| Formula | Symmetry | Theory | Result |
|---|---|---|---|
| Sr4CdAu2O8 | I4/mmm | ML-DFT-r2SCAN | K0 103 GPa |
| CsKNaAlH2F4 | I-4m2 | ML-DFT-HSE06 | predicted band gap Eg 6.90 eV |
| MnZnI4(110) surface | I4_1cd | ML-DFT-r2SCAN | E_vac − E_VBM 6.34 eV |
| Mg2Cr3SiSe13 | C2 | ML-DFT-HSE06 | predicted band gap Eg 0.73 eV |
| Co3VTe2Se2 | Cmm2 | ML-r2SCAN+rVV10 | Tr(κL)/3 of the isotopically pure material at 300 K (BTE, r2SCAN functional) 4.8 W/m-K |
| Y8PTe3Se3 | R-3m | ML-r2SCAN+rVV10 | rigidity modulus 39.6 GPa |
| Rb2Sc2PbS6 | Immm | ML-DFT-HSE06 | predicted band gap Eg 1.36 eV |
| Na2Zn3Mn2F12 | P2_13 | ML-r2SCAN+U | hole effective mass mh* 22.4 m_0 |